At the ML-r2SCAN+rVV10 level, Li$_{8}$CaMg$_{7}$As$_{4}$P$_{4}$ (P31c, No. 159) shows an average lattice thermal conductivity κ$_{L}$ at 300 K without isotope scattering (Boltzmann transport equation, r2SCAN) of 3.3 W/m-K.
At the ML-r²SCAN level, SrRaPF (P4/nmm, No. 129) shows an average lattice thermal conductivity κ$_{L}$ at 300 K without isotope scattering (Boltzmann transport equation, r2SCAN) of 2.48 W/m-K.